ML estimates (not calculations)

[ML-r2SCAN with HSE06 band edges] IrTe2 on 4H-SiC(000-1) (remark: this method failed a lab check): electron barrier = 1.64 eV